Machine-learning estimates for possibly hypothetical materials:

1. amorphous Se80Sr20 oxide: ML-DFT-r2SCAN (remark: a learned potential made the glass) ΔEf -1.75 eV per atom
2. non-crystalline GeSiTe (atomic ratio Ge:Si:Te = 13:49:38): ML-r2SCAN with HSE06's shift (remark: a learned potential made the glass; this method failed a lab check) predicted band gap energy by the Tauc method 0.87 eV
3. Ga₂FeCo₂Ni₆Sn [P2/m, #10]: ML-DFT-r2SCAN free-carrier plasma frequency 4.37 eV
4. amorphous Al68Ti26Hf6 oxide: ML-r2SCAN with HSE06's shift (remark: a learned potential made the glass; this method failed a lab check) predicted band gap energy by the Tauc method 4.35 eV